Neural-network predictions for materials that may not exist (not calculations)

| Formula | Space group | System | Functional | Site-exchange energy for two neighboring atoms [eV] |
|---|---|---|---|---|
| LiSi₃B₂ | Cm | B and Li on each other's sites, charge: 0 | ML-DFT (r2SCAN) | 2.74 |
| Ba2CaSnSe4 | P2/m | Ba and Sn on each other's sites, charge: 0 | ML-r2SCAN+rVV10 | -0.30 |
| CsRbSiTe₂Se | C2/m | Si and Cs on each other's sites, charge: 0 | ML-r2SCAN+rVV10 | 3.13 |
| Sc₄MgRh | F4̄3m | Sc and Mg on each other's sites, charge: 0 | ML-DFT (r2SCAN) | 0.71 |
| SrGa₄O₇ | P6₃/m | Sr and Ga on each other's sites, charge: 0 | ML-DFT (r2SCAN) | 4.63 |
| CsSc₃O₅ | P6̄m2 | Sc and Cs on each other's sites, charge: 0 | ML-DFT (r2SCAN) | 4.61 |
| DyMn₆Sn₆ | P6/mmm | Sn and Dy on each other's sites, charge: 0 | ML-DFT (r2SCAN) | 1.56 |
| Y₂Zr₂N₃ | Cm | Zr and Y on each other's sites, charge: 0 | ML-DFT (r2SCAN) | 0.05 |